- cubic RhSi (110) on orthorhombic Ca2Si (100), fit 2: ML-r²SCAN+rVV10 (remark: this method failed a lab check) work of separation 1.92 J m-2
- Mg4Ag3Sn in #166, (0001) surface: ML-RPBE adsorption energy of COOH calculated with the RPBE functional -0.74 eV
- GaAs/GaAs1−xPx (x = 0.375) interface on Al0.5625Ga0.4375P(001): ML-HSE06 + spin-orbit coupling (remark: this method failed a lab check) valence band offset ΔEv (positive if lower in GaAs0.625P0.375) 0.24 eV
- In2SnSe in I-42d, (001) surface, from the bulk band edges: ML-hybrid DFT (HSE06) ionisation energy 4.71 eV
- monolayer MoSSe (Se side down) on V(100): ML-r²SCAN+rVV10 with HSE06 band edges (remark: this method failed a lab check) n-SBH 1.07 eV
- Y5Ta6V3CuAu6 in #123, Au–V exchange defect, charge: 0: ML-DFT (r2SCAN) formation energy of a pair of neighbouring anti-site defects 0.54 eV
- TiCu2As2 in #164: ML-DFT (r2SCAN) estimated electronic band gap 0.00 eV
- InxGa1−xAs (x = 0.4375)/In0.1875Al0.0625Ga0.75As interface on GaP(110): ML-HSE06 + spin-orbit coupling (remark: this method failed a lab check) conduction band offset ΔEc (positive if lower in In0.4375Ga0.5625As) 0.26 eV